Values estimated by a neural network for known or invented materials.

According to ML-r²SCAN with HSE06 band edges, the AlN (101̄0)–HfNi₂Ga interface (remark: this method failed a lab check) has an n-type barrier height of 2.6 eV.

At the ML-r²SCAN with HSE06 band edges level, PdSn4 on Ge(110) (remark: this method failed a lab check) shows an n-type barrier height of 0.7 eV.

According to ML-r²SCAN with HSE06 band edges, the c-BN (001)–ZrOs interface (remark: this method failed a lab check) has an n-type barrier height of 3.4 eV.

At the ML-r²SCAN with HSE06 band edges level, the ZnO (101̄0)–Sc₅Si₃ interface (remark: this method failed a lab check) shows an n-type barrier height of -0.2 eV.

According to ML-r²SCAN with HSE06 band edges, the AlGaN₂ (101̄0)–PdSn interface (remark: this method failed a lab check) has an n-type barrier height of 2.1 eV.

According to ML-r²SCAN with HSE06 band edges, the 4H-SiC (0001)–ReO₃ interface (remark: this method failed a lab check) has an n-type barrier height of 1.2 eV.

According to ML-r²SCAN with HSE06 band edges, Ti2N on Si(001) (remark: this method failed a lab check) has an n-type barrier height of 0.4 eV.

At the ML-r²SCAN with HSE06 band edges level, the BeTe (001)–SrSi interface (remark: this method failed a lab check) shows an n-type barrier height of 1.3 eV.

At the ML-r²SCAN with HSE06 band edges level, the Si (100)–Ni₃Sn₄ interface, with segregated Y (remark: this method failed a lab check) shows an n-type barrier height of 0.4 eV.

At the ML-r²SCAN with HSE06 band edges level, the In₂AsP (001)–Mo₂C interface (remark: this method failed a lab check) shows an n-type barrier height of -0.1 eV.

At the ML-r²SCAN with HSE06 band edges level, the InAlP₂ (110)–ScGa₂ interface (remark: this method failed a lab check) shows an n-type barrier height of 0.9 eV.

At the ML-r²SCAN with HSE06 band edges level, the 4H-SiC (0001̄)–Nb₃Ga₂ interface (remark: this method failed a lab check) shows an n-type barrier height of 1.7 eV.

According to ML-r²SCAN with HSE06 band edges, the GaN (0001)–Pt₇Cu interface (remark: this method failed a lab check) has an n-type barrier height of 1.7 eV.

At the ML-r²SCAN with HSE06 band edges level, the GaN (0001)–CuS interface (remark: this method failed a lab check) shows an n-type barrier height of 0.6 eV.

At the ML-r²SCAN with HSE06 band edges level, BaSi6 on Si(111), with segregated Se (remark: this method failed a lab check) shows an n-type barrier height of 0.6 eV.

According to ML-r²SCAN with HSE06 band edges, the H-terminated diamond (111)–PdSn₃ interface (remark: this method failed a lab check) has an n-type barrier height of 4.8 eV.

At the ML-r²SCAN with HSE06 band edges level, the β-Ga₂O₃ (2̄01)–V₃Pt interface (remark: this method failed a lab check) shows an n-type barrier height of -0.2 eV.

According to ML-r²SCAN with HSE06 band edges, ScPd2Ga on CdSe(0001) (remark: this method failed a lab check) has an n-type barrier height of -0.5 eV.

According to ML-r²SCAN with HSE06 band edges, the AlGaAs₂ (110)–Zr₂Rh interface (remark: this method failed a lab check) has an n-type barrier height of 0.7 eV.

According to ML-r²SCAN with HSE06 band edges, the Ge (110)–FeSn interface (remark: this method failed a lab check) has an n-type barrier height of 0.5 eV.

According to ML-r²SCAN with HSE06 band edges, La2Sb on GaN(10-10) (remark: this method failed a lab check) has an n-type barrier height of 0.8 eV.

At the ML-r²SCAN with HSE06 band edges level, the Ge (111)–Sc₃FeC₄ interface (remark: this method failed a lab check) shows an n-type barrier height of 0.5 eV.

At the ML-r²SCAN with HSE06 band edges level, the ZnO (101̄0)–ScNi₂Ga interface (remark: this method failed a lab check) shows an n-type barrier height of -0.3 eV.

At the ML-r²SCAN with HSE06 band edges level, Y3Si5 on 3C-SiC(001) (remark: this method failed a lab check) shows an n-type barrier height of 0.2 eV.